Crystal & Symmetry & Theory & Remark & Result \\
\hline
tetragonal TaMnO$_2$N & P4mm & ML-r2SCAN & - & conduction-band effective mass 0.70 m₀ \\
SnWO$_4$(010) (Pnna) grown on ZrO$_2$(110) (Fm-3m) & - & ML-r2SCAN+rVV10 & this method failed a lab check & work of separation 0.94 J/m2 \\